Within ML-r²SCAN, trigonal CaMoTeO6 in P312 (at T = 300 K) is found to have a lattice thermal conductivity κ_pure of isotopically pure material of 2.7 W m⁻¹ K⁻¹.
non-crystalline Si35.4B6.7O11.6N46.3 was studied in ML-r²SCAN with HSE06's shift (remark: a learned potential made the glass; this method failed a lab check), where its predicted optical band gap Eg from the Tauc plot equals 4.6 eV.
P21/m ZrTe3(001) on Pnma Ca2GeO4(101) was studied in ML-r²SCAN+rVV10 with HSE06 band edges (remark: this method failed a lab check), where its electron barrier height equals 4.2 eV.
amorphous Fe62B15Si12Mg11 was studied in ML-r²SCAN (remark: a learned potential made the glass), where its gravimetric density equals 6.0 g/cm³.